Predictions of a model fitted to DFT for possibly hypothetical materials (not calculations).

With ML-r²SCAN, we obtain for the (103) surface of YMgCo2Pd2 [Imm2] a surface energy of 1.53 J/m².
With ML-HSE, we obtain for Al9 F19 H12 Ir1 [P2_1] an electronic permittivity of 2.38.
Calculations on non-crystalline Y0.78Sr0.22O0.583N0.538 with ML-r²SCAN (remark: a learned potential made the glass) yield a static dielectric constant of 19.5.
With ML-r2SCAN, quasi-harmonic to first order, we obtain for Cd1 Cu1 Er2 [P4/mmm] a mean linear thermal expansion at 300 K by r2SCAN of 13.5 10⁻⁶/K.
With ML-r²SCAN, we obtain for Al2O3 covered by AlTa (remark: a learned potential made the glass) a unrelaxed work of separation of 1.79 J/m².
With ML-r²SCAN, we obtain for In1 Li5 Nd2 O12 P2 [Pnma] (remark: without LO-TO splitting) a top optical phonon of 1030 cm⁻¹.
Calculations on BaRa7O8 [P-6m2] (at 300 K) with ML-r²SCAN yield an isotopically pure lattice thermal conductivity of 1.61 W/(m K).
Calculations on HfO2 covered by largely disordered SrBi, with 2 interfacial O atoms per nm² with ML-r²SCAN (remark: a learned potential made the glass) yield a unrelaxed work of separation of 2.58 J/m².
With ML-r²SCAN, we obtain for the (120) surface of As9 O50 V11 [P-4] a surface energy of 0.60 J/m².
With ML-r²SCAN, we obtain for a-Mo83La17 (remark: a learned potential made the glass; the modulus is about 15% above a fully relaxed glass's) a Young's modulus of 87 GPa.
Calculations on the (11-20) surface of ScTiNb2C3N [R3m] with ML-r²SCAN yield a work function of 3.64 eV.
With ML-r2SCAN+rVV10, we obtain for non-crystalline 91.3SiO2·6Y2O3·2.7La2O3 (remark: a learned potential made the glass) a formation energy of -3.09 eV/atom.